These calculated values have been blurred a little, so none is exact

With approximate HSE, we obtain for a Mg dopant on a Hf site next to a Zr dopant on a Hf site in o-hafnium oxide in Pca2_1, No. 29 (remark: the host may rearrange around Mg_Hf(0)) a pairing energy (Mg_Hf (q = 0) + Zr_Hf (q = 0) -> (Mg_Hf-Zr_Hf) (q = 0), positive = bound) of 0.38 eV.